Machine-learning estimates for known or invented materials (not simulated directly)

ML-r2SCAN run on thulia(101) surface in Pnma, no. 62, from the bulk band edges (remark: 4f levels left out) finished: E_vac − E_VBM = 5.80 eV
ML-HSE06 run on Na6Hf2Co2Se3S7 in P21/m, (12-1) surface, from the bulk band edges finished: E_vac − E_VBM = 5.40 eV
ML-HSE06 run on Na2Hf(SH)6(10-11) surface in R-3, no. 148, from the bulk band edges finished: E_vac − E_VBM = 6.16 eV
ML-HSE06 run on sodium sulphite(010) surface in P21/c, no. 14, from the bulk band edges finished: E_vac − E_VBM = 6.29 eV
ML-r2SCAN run on Si8C8H3 in P63, (10-10) surface, from the bulk band edges finished: E_vac − E_VBM = 5.66 eV
ML-r2SCAN+rVV10 run on Mg2In2TeS4(100) surface in P4bm, no. 100, from the bulk band edges finished: E_vac − E_VBM = 5.50 eV
ML-r2SCAN+U run on Ba2ZnCoO4 (barium zinc cobalt oxide) in P2/m, no. 10, (11-1)-oriented surface, from the bulk band edges finished: E_vac − E_VBM = 3.34 eV
ML-HSE06 run on Sr7Mn4O13 (strontium manganese oxide) in P21/c, no. 14, (011)-oriented surface, from the bulk band edges finished: E_vac − E_VBM = 4.44 eV